| Crystal | Symmetry | Case | Functional | Remark | Result |
|---|---|---|---|---|---|
| orthorhombic Mo2O3(PO4)2 | Pnnm | - | ML-HSE06 | - | estimated band gap 3.92 eV |
| orthorhombic Mg4Ni3Cu | Pmm2 | (001) surface plane | ML-RPBE | - | adsorption energy of H by RPBE -0.36 eV |
| Co with In in solid solution (600 K) | - | - | ML-r²SCAN | - | free energy of segregation to grain boundaries -0.68 eV |
| Al8SbAs3Se16 | P21/m | - | ML-r²SCAN+rVV10 | - | bulk modulus 28.6 GPa |
| HoZnW2O8 | P2/c | - | ML-r²SCAN | - | mean electron mass 4.7 m_e |
| monoclinic GdBO3 | P21/m | substitutional Tm impurity at the Gd site | ML-r²SCAN with HSE06 band edges | further charges may be stable; 4f levels left out | transition level above valence band (+1/0) 0.71 eV |
| LaOF (100) [P4/nmm] covered by MgF2 (100) [P42/mnm] | - | - | ML-r²SCAN+rVV10 with HSE06 band edges | - | valence offset (film less substrate) -3.86 eV |
| monoclinic LiSrSb2O6(OH) | C2/c | - | ML-HSE06 | - | estimated band gap 4.25 eV |
| Mg on GaN(0001) | - | - | ML-r²SCAN | - | interface energy -0.52 J/m² |
| film of LuRh2 (110) [Fd-3m] on SrWO4 (101) [I41/a] | - | - | ML-r²SCAN+rVV10 | this method failed a lab check | work of separation 1.38 J/m² |
| monoclinic RbNaIn2IBr7 | P21 | - | ML-r²SCAN+U+rVV10 | - | energy of formation -1.23 eV/atom |
| monoclinic Sc3SeS3 | Cm | - | ML-r²SCANh | - | estimated band gap 0.00 eV |
| InAlAs2 (110) with a TiZn2 overlayer | - | - | ML-r²SCAN | - | interface energy 0.66 J/m² |
| trigonal SrZrNi2Bi2 | P-3m1 | - | ML-r²SCAN+rVV10 | - | bulk modulus 78 GPa |
| Rb2GeF6 | Fm-3m | - | ML-HSE06 | - | electronic permittivity 1.90 |
| tetragonal CaMgAu2Al | I-4m2 | - | ML-r²SCAN | - | plasma frequency 6.03 eV |